Machine-learning estimates, not calculations

* Pm$\bar{3}$m CsPbBr$_3$ (100) with a F$\bar{4}$3m NiMnSb (100) overlayer: ML-estimated r2SCAN+rVV10 (remark: this method failed a lab check: work of separation) work of separation W$_{sep}$ 1.11 J/m²
* P6$_3$/mmc Pm (0001) with a Pm$\bar{3}$n Nb$_3$Pt (111) overlayer: ML-estimated r2SCAN+rVV10 work of separation W$_{sep}$ 3.4 J/m²
* Cmc21 Si2N2O(100) on Pbcn BiVO4(010): ML-estimated r2SCAN+rVV10 work of separation W$_{sep}$ 2.77 J/m²
* P4/nmm TmOI (001) with a P$\bar{3}$m1 PtSe$_2$ (0001) overlayer: ML-estimated r2SCAN+rVV10 (remark: this method failed a lab check: work of separation) work of separation W$_{sep}$ 0.25 J/m²